Estimates, from a fitted model

Columns: ML-estimated highest phonon frequency [cm⁻¹]; ML-estimated enthalpy of formation [eV per atom]
Cr4CdFe2Te9 is 252 -0.34
Hg0.7Zn0.3Te is 176 -0.27
MnZn4O6 is 627 -1.78
CaIr0.59Pt0.41O3 is 680 -1.90
Y2Ta4Zn2Se15 is 272 -1.07
selenium tetrafluoride (C2/c, monoclinic) is 753 -1.68
CaCu3Zr4O12 is 738 -2.86
CoPO3 is 1124 -2.03
Li3MnCl3O13 is 1128 -0.83
Cs2MgF4 is 454 -3.38
KTe3 is 162 -0.48
K6Zn3As4 is 264 -0.53
CaCdSi is 280 -0.42
Si2Ag6Se7 is 427 -0.32
Cd2MgTeO6 is 716 -1.74
Rb2PtI4 is 182 -1.08
lithium disulfide is 518 -1.14
YGa3 is 217 -0.59
LiIrSe2 is 285 -0.72
CoI3O9 is 855 -0.49
Mn2Te0.98Se0.02O4 (Pnma, orthorhombic) is 740 -1.68
YIn4Ga3O12 is 707 -2.29
Na2Y2Mg2FeH14 is 1503 -0.42
Ba2SrOsO6 is 769 -2.49
Ba5NdO6 is 357 -2.95
Mn1.25Cd0.75S3H8N2O12 is 2794 -1.22
TmAs3O9 is 987 -2.00
LiLa4BO8 is 1057 -3.46
Sn5O10P1.85Nb0.15 is 1080 -1.88
CoPdO3 (R-3, rhombohedral) is 629 -0.91
Na3FeO8 is 935 -1.10
ordered Si0.5Sn0.5Te2 is 382 -0.19